Estimates, from a fitted model

# ML-estimated work function [eV]; ML-estimated highest zone-center phonon frequency [cm⁻¹]
SnPbSe2 | 4.6 67.0
Si0.3N0.7 | 5.4 1141
ScBi0.21Sb1.79Te4 | 5.1 205
CoPtSbO6 [P42nm] | 6.3 768
TiC0.816N0.144 | 4.1 676
KFeP | 2.4 395
PdBeO2 | 5.3 848
Ga1.97Zr0.03O3 [C2/m] | 3.5 776
PrTaO4 | 4.6 816
Ba4ZnRe2S12 | 4.6 465
Li0.94Ca0.05Ge1.95Ga0.06N3 | 5.2 868
CH5N2SrBr3 | 4.7 3009
BGe | 4.8 772
Sc0.03Tm0.97 | 3.1 146
Ca0.98Sr0.02S [Fm-3m] | 3.9 252
Se3Si | 5.1 481
BaO6 | 4.9 1384
P1.88Mo0.12O3 | 4.9 1255
Lu5S6 | 2.8 297
Zn9Fe2O11 | 4.5 592
Tb3Y3SnB18C | 3.8 1115
Cd(SbTe2)2 [R-3m] | 5.0 158
InGeSe | 4.5 273
TlBi0.6Sb0.4Te2 [R-3m] | 4.7 118
LaGe3 | 3.8 204
Cs2Se (cesium selenide) | 2.3 102
CuClCN [R3m] | 5.2 2007
Ti0.95C0.96N0.05 | 4.4 625
ZrB6 | 5.2 1238
SrPt6 [Pm-3m] | 4.6 212
Tl1.5Bi0.5Mo6Se6 | 4.2 327
CuMo2O4 [Fd-3m] | 4.8 717